Estimates, from a fitted model

compound | ML-estimated linear thermal expansion coefficient [ppm/K]
Sc0.82Yb0.18LaO3 = 8.7
HgRh2S4 = 7.4
Eu2O7Si2 = 5.9
monoclinic ErKO8W2 (C2/c) = 10.2
Bi4O9PdRb2 = 17.9
Lu2K6Mg3Pd3O15 = 13.7
Ba2BrN = 17.0
Fe1.091Al1.7172Ga0.1908O4 = 5.8
LaO6Sr2Ta = 8.5
Na3Eu2H3ClBr3 = 27.8
monoclinic I2O7 (C2/c) = 27.5
S2Sm = 13.7
YbIO = 17.1
BaMnS3 = 15.5
Pt5Yb = 8.1
FeSb = 15.3
ScP3 = 10.1
Fe2Hg3O6 = 10.1
CsMn2O4 = 14.6
CFe2S2Zn = 10.7
BaIn2Si2O8 (C2/c) = 7.2
ErFe3O10Sr4 = 9.8
O4Yb2Zn = 7.8
As2Ca3O8 = 12.6
orthorhombic AgNaSe (Cmc21) = 27.4
H3LiO5W = 20.9
hexagonal O2Tl2 (P-62m) = 16.9
Hf4N5Ta = 7.7
CuIn0.96Te1.9Se0.1 = 8.9
Ag2Rb2Te4Zr = 22.9
BiCuDyS4 = 11.4
CrLiO6Sn2 = 10.1